Output of a DFT surrogate for known or invented materials (not calculations).

ML-r²SCAN gives a neutral Sb vacancy ($\mathrm{V_{Sb}}$) in triclinic antimony triazide in P-1, #2 (Sb-rich) an E$_{f}$ of 2.45 eV.

ML-r2SCAN+rVV10 predicts that a neutral S vacancy in SbAs3S6 in P21/m (S-rich) has an E$_{f}$ of 0.89 eV.